Approximate values from a learned model:

## C₁₂H₂₄N₂O₂ (P2₁/c, no. 14)
ML-r2SCAN+rVV10 results
shear modulus: 6.3 GPa

## platinum arsenide (Pt₂As) (Pnma, no. 62), (101) slab
ML-RPBE results
energy of hydrogen adsorption with the revised Perdew–Burke–Ernzerhof (RPBE) functional: -0.20 eV

## sodium lithium uranium oxide (Na₂LiUO₄) (C2/c, no. 15)
ML-r2SCAN+U+rVV10 results
incompressibility: 78 GPa

## In₀.₆₈₇₅Al₀.₂₅Ga₀.₀₆₂₅As/GaSb heterojunction, (110) orientation, at the in-plane lattice constant of InAs
ML-HSE06 + SOC results
remark: this method failed a lab check
valence-band edge of In₀.₆₈₇₅Al₀.₂₅Ga₀.₀₆₂₅As above that of GaSb: -0.69 eV

## TiRe contact to Ge (111)
ML-r2SCAN with HSE06 band edges results
remark: this method failed a lab check
ΦBn: 0.48 eV

## Ta2In3Ge3B4Pt (Cmmm), (131) surface
ML-RPBE results
energy of nitrogen adsorption with the revised Perdew–Burke–Ernzerhof (RPBE) functional: -0.28 eV

## Cmmm Ta5B6(010) on P-4m2 CdZnTe2(001) [zincblende (100)]
ML-r2SCAN+rVV10 with HSE06 band edges results
remark: this method failed a lab check
ΦBn: 0.71 eV

## K₂PtBr₆ (potassium hexabromoplatinate(IV)) (Fm-3m, no. 225)
ML-r2SCAN+rVV10 results
shear modulus: 9.3 GPa

## CuTiO₂(SeO₃) (P-1, no. 2)
ML-r2SCAN+rVV10 results
remark: without LO-TO splitting
highest phonon wavenumber at q = 0 (without LO–TO splitting): 874 cm⁻¹

## La₆CrGe₂S₁₄ (I-4m2, no. 119)
ML-r2SCAN results
r2SCAN-calculated ε_inf: 6.64

## TbFeO₃ (terbium orthoferrite) (R-3c, no. 167), (10-14) slab
ML-RPBE results
energy of carbon adsorption with the revised Perdew–Burke–Ernzerhof (RPBE) functional: 3.90 eV

## Ag23AlBAs7S32 (Cm)
ML-r2SCANh results
predicted VBM–CBM gap: 1.57 eV

## Li₂CaPN₃ (C2/c, no. 15), (10-1) slab
ML-r2SCAN results
specific surface energy: 0.93 J m-2

## Ta₂Ti₃Mo₂ intermetallic (R-3m, no. 166)
ML-r2SCAN results
incompressibility: 169 GPa

## potassium beryllium tin arsenide (KBe₂SnAs₃) (C2, no. 5), vacancy on the As sublattice
ML-r2SCAN with HSE06 band edges results
remark: further charges may be stable
transition level ε(-/0) measured from the VBM: 0.74 eV

## amorphous Si51Al30B19 oxide
ML-r2SCAN+rVV10 results
remark: a learned potential made the glass
modulus of elasticity: 67 GPa

## magnesium zinc mercury sulfide (Mg₁₂ZnHg₂S₁₅) (P-3m1, no. 164), (10-10) slab, from the bulk band edges
ML-HSE06 results
ionization potential: 6.19 eV

## Ca₁₂Hf₃InAg₃O₂₁ (C2/m, no. 12), In self-interstitial
ML-r2SCAN with HSE06 band edges results
remark: further charges may be stable
transition level ε(0/+) measured from the VBM: 2.94 eV

## 1L-MoSSe (Se side down) on a Sb (01-12) electrode
ML-r2SCAN+rVV10 with HSE06 band edges results
remark: this method failed a lab check
ΦBn: 0.71 eV

## La₁₃Zn₂₄Si₁₀Ag₉Ir₆ (Immm, no. 71)
ML-PBEsol results
predicted VBM–CBM gap: 0.00 eV

## barium strontium telluride (BaSr₃Te₄) (P6₃/mmc, no. 194)
ML-HSE06 results
predicted VBM–CBM gap: 2.32 eV

## glassy Ga-S-Ge (37 at.% S and 25 at.% Ge, balance Ga)
an ML model of a learned potential results
density: 3.98 g/cm³

## Li2TiCl8 (C2/m)
ML-r2SCAN+U results
high-frequency dielectric constant: 3.44

## C (P63/mmc), dilute Al solute
ML-r2SCAN+rVV10 results
solution energy relative to the elemental solute: 6.03 eV

## yttrium copper nickel phosphide (Y₁₂Cu₂NiP₅) (Pm, no. 6)
ML-r2SCAN results
predicted VBM–CBM gap: 0.00 eV

## 1L-HfS₂ on a Pb (100) electrode
ML-r2SCAN+rVV10 with HSE06 band edges results
remark: this method failed a lab check
ΦBn: 0.26 eV

## Na₄Li₂Th₃U₃N₁₂ (P-1, no. 2)
ML-r2SCAN results
formation energy per atom: -1.26 eV/atom

## Fe (iron) (Im-3m, no. 229), titanium dissolved at low concentration
ML-r2SCAN results
solution energy relative to the elemental solute: -0.58 eV

## Ag₃In contact to InAlP₂ (001)
ML-r2SCAN results
interfacial energy: 0.66 J m-2

## InAsSb (6.25% Sb)/Hg₀.₆₂₅Zn₀.₀₆₂₅Cd₀.₃₁₂₅Se heterojunction, (001) orientation, at the in-plane lattice constant of Si
ML-HSE06 + SOC results
remark: this method failed a lab check
conduction-band edge of Hg₀.₆₂₅Zn₀.₀₆₂₅Cd₀.₃₁₂₅Se above that of InAs₀.₉₃₇₅Sb₀.₀₆₂₅: -0.48 eV

## Ba4Al6O12S (I-43m)
ML-r2SCAN results
shear modulus: 36.7 GPa

## InGaP (75% In)/MgSeTe (25% Te) heterojunction, (110) orientation, at the in-plane lattice constant of GaSb
ML-HSE06 + SOC results
remark: this method failed a lab check
conduction-band edge of MgSe₀.₇₅Te₀.₂₅ above that of In₀.₇₅Ga₀.₂₅P: 1.13 eV